Estimated by a model fitted to DFT

| Formula | Method | Remark | Work of separation [J/m²] |
|---|---|---|---|
| Cmcm NiB(110) on P63/mmc Co(10-11) | ML-predicted r²SCAN+rVV10 | - | 3.95 |
| rhombohedral Sb(0001)/orthorhombic CrB(021) junction | ML-predicted r²SCAN+rVV10 | - | 2.3 |
| hexagonal MoC(10-10)/cubic TmNiSb(110) junction | ML-predicted r²SCAN+rVV10 | this method failed a lab check: work of separation | 3.02 |
| P4/mmm TiAlN2(001) [rock salt (100)] on Fd-3m NdPt2(111) | ML-predicted r²SCAN+rVV10 | - | 2.34 |